Estimates, from a fitted model

As discussed, the ML-estimated atomic volume Ω of Nd2Cu2Ge is 21.2 Å³.
The ML-estimated average volume per atom of KMg4As3O12, for what it's worth, is 12.3 Å³.